Machine-learning estimates, not calculations

Task: estimate the surrogate HSE06 result for a defect pair of a N-on-Ga antisite and a F atom occupying a N lattice site in wurtzite gallium nitride in P63mc, No. 186.
Answer: E_b (neutral pair from neutral constituents, positive means attraction) 3.26 eV